# Machine-learning estimates for known or invented materials

Within ML-HSE, the Tb-Rh-Ir compound Tb2RhIr (Fm-3m, no. 225) (remark: 4f levels left out) is found to have an estimated bandgap energy of 0.00 eV.

Within ML-HSE, ZnBiAs (zinc bismuth arsenide) (R3m, no. 160) is found to have an estimated bandgap energy of 0.00 eV.

Within ML-HSE, CaNbTi2O7 (P-3) is found to have an estimated bandgap energy of 0.88 eV.

Within ML-HSE, C4H8F2SiO2 (P2_1/m, no. 11) is found to have an estimated bandgap energy of 7.40 eV.

Sc3O5 (scandium oxide) (Pc, no. 7) was studied in ML-HSE, where its estimated bandgap energy equals 4.78 eV.

Within ML-HSE, CuMoTeO6 (C2) is found to have an estimated bandgap energy of 2.72 eV.

Br5Cs2INb (I4mm, no. 107) was studied in ML-HSE, where its estimated bandgap energy equals 1.39 eV.

SrBe3SnN4 (P4/m) was studied in ML-G0W0 with spin-orbit coupling, where its estimated bandgap energy equals 3.44 eV.

Ba6MgS6Te4Y (P-3, no. 147) was studied in ML-HSE, where its estimated bandgap energy equals 0.00 eV.

K2Zn6O7 (potassium zinc oxide) (Pnnm, no. 58) was studied in ML-HSE, where its estimated bandgap energy equals 2.66 eV.

BeBiPSi (Cc, no. 9) was studied in ML-DD-r²SCANH with spin-orbit coupling, where its estimated bandgap energy equals 0.85 eV.

CaGe3Si4 (P-3m1, no. 164) was studied in ML-DD-r²SCANH, where its estimated bandgap energy equals 0.55 eV.

Within ML-GW (G0W0 from r²SCAN), NH3BH3 (Cmc21) is found to have an estimated bandgap energy of 9.63 eV.

MnBTe10H7CN (P21/c) was studied in ML-HSE, where its estimated bandgap energy equals 0.27 eV.

Ca2GePd4Sb3 (P-4m2, no. 115) was studied in ML-HSE, where its estimated bandgap energy equals 0.00 eV.

Ca24O40SiSn7 (I-4m2, no. 119) was studied in ML-HSE, where its estimated bandgap energy equals 4.09 eV.